These calculated values have been blurred a little, so none is exact.

The pair binding energy for Fermi level at the valence band maximum (positive means attraction) obtained with approximate HSE06 for an O–B defect pair (ON–BAl) in wurtzite aluminum nitride (P6₃mc) is about 0.2 eV.
Modelling a Sn–B defect pair (SnSi–BSi) in alpha-quartz silicon dioxide (P3₂21) with approximate PBE0, one finds that the pair binding energy for B_Si⁰ + Sn_Si⁰ → (B_Si–Sn_Si)⁰ (positive means attraction) is -0.1 eV.
At the approximate PBE0 level, the pair binding energy for Si_La⁺¹ + Vac_O⁰ → (Si_La–Vac_O)⁺¹ (positive means attraction) for Si on La's site next to a vacancy of O in hexagonal La2O3 (P-3m1) is 0.7 eV.
Method: approximate r²SCAN; property: pair binding energy for W_Mo⁰ + Vac_S⁰ → (W_Mo–Vac_S)⁰ (positive means attraction); structure: a vacancy–W defect pair (VS–WMo) in 2H-molybdenum(IV) sulfide (P6₃/mmc); value: about 0.14 eV.
Density functional theory with approximate HSE06 puts the pair binding energy for vanadium_Si⁰ + Vac_Si⁻¹ → (vanadium_Si–Vac_Si)⁻¹ (positive means attraction) for a defect pair of a vacant Si site and a substitutional vanadium impurity at the Si site in 4H-silicon carbide (remark: vanadium_Si–v_Si can rearrange into a lower defect; v_Si can rearrange into a lower defect) at 1.2 eV.
Estimated pair binding energy for N_Si⁰ + Niᵢ⁰ → (N_Si–Niᵢ)⁰ (positive means attraction) for a Ni–N defect pair (Niᵢ–N_Si) in diamond cubic silicon (remark: the host may rearrange around N_Si–Ni_i(0)) (approximate HSE06): about 0.70 eV.
Here the pair binding energy for N_O⁻¹ + Vac_O⁻¹ → (N_O–Vac_O)⁻² (positive means attraction) for a vacancy–N defect pair (VO–NO) in HZO (Pc, ordered arrangement of the alloy atoms) (remark: a level of N_O–v_O may be missing) is given by approximate HSE06 as about 0.33 eV.
Using approximate HSE06, we find that the pair binding energy for Fermi level at the host's own trapped hole's level (positive means attraction) for a N–Lu defect pair (NO–LuHf) in baddeleyite-type hafnium dioxide (remark: the host may rearrange around Lu_Hf–N_O(+5); Lu_Hf–N_O(+5) may not be converged; the host may rearrange around N_O(+6); N_O(+6) may not be converged) is 0.85 eV.
The approximate HSE06 number for the pair binding energy for La_Hf⁻¹ + N_O⁺³ → (La_Hf–N_O)⁺² (positive means attraction) of a N–La defect pair (NO–LaHf) in HZO (Pc, ordered arrangement of the alloy atoms) is 0.95 eV.
Modelling a Si–Al defect pair (SiHf–AlHf) in monoclinic hafnium dioxide (P2₁/c) (remark: the host may rearrange around Al_Hf–Si_Hf(+2); the host may rearrange around Al_Hf(+1)) with approximate HSE06, one finds that the pair binding energy for Al_Hf⁺¹ + Si_Hf⁺¹ → (Al_Hf–Si_Hf)⁺² (positive means attraction) is about 0.59 eV.
Q: What is the approximate r²SCAN pair binding energy for Sb_Si⁺¹ + Vac_Si⁰ → (Sb_Si–Vac_Si)⁺¹ (positive means attraction) for a vacancy–Sb defect pair (VSi–SbSi) in zinc blende GeSi (ordered arrangement of the alloy atoms) (remark: Sb_Si–v_Si(+1) can rearrange into a lower defect; Sb_Si–v_Si can rearrange into a lower defect)? A: 0.62 eV.
For a vacancy–S defect pair (VIn–SP) in ZB indium(III) phosphide (remark: S_P–v_In(+1) can rearrange into a lower defect; S_P–v_In can rearrange into a lower defect; v_In(0) can rearrange into a lower defect; the host may rearrange around v_In(0); v_In can rearrange into a lower defect), the approximate r²SCAN pair binding energy for S_P⁺¹ + Vac_In⁰ → (S_P–Vac_In)⁺¹ (positive means attraction) is about 0.36 eV.
System: a vacancy–N defect pair (VO–NO) in rhombohedral lanthanum aluminum oxide (R3̄c); functional: approximate r²SCAN; pair binding energy for N_O⁻¹ + Vac_O⁺¹ → (N_O–Vac_O)⁰ (positive means attraction): about 0.14 eV.
Density functional theory with approximate HSE06 puts the pair binding energy for Fermi level at the host's own trapped hole's level (positive means attraction) for a vacancy–Ti defect pair (VO–TiIn) in cubic indium sesquioxide at -0.12 eV.
Method: approximate r²SCAN; property: pair binding energy for N_Se⁰ + Ta_W⁻¹ → (N_Se–Ta_W)⁻¹ (positive means attraction); structure: a Ta–N defect pair (TaW–NSe) in 2H-tungsten diselenide; value: about 0.0 eV.
This section concerns a vacancy–Mg defect pair (VO–MgTi) in rutile (titania) (remark: sensitive to the host's soft mode), whose pair binding energy for Mg_Ti⁻² + Vac_O⁺¹ → (Mg_Ti–Vac_O)⁻¹ (positive means attraction) in approximate HSE06 is about 0.5 eV.
The approximate r²SCAN number for the pair binding energy for Ca_Al⁰ + Vac_Al⁰ → (Ca_Al–Vac_Al)⁰ (positive means attraction) of Ca on Al's site next to a vacancy of Al in wurtzite AlN (P63mc) (remark: the host may rearrange around Ca_Al–v_Al(0); Ca_Al–v_Al can rearrange into a lower defect; v_Al can rearrange into a lower defect) is about 0.81 eV.
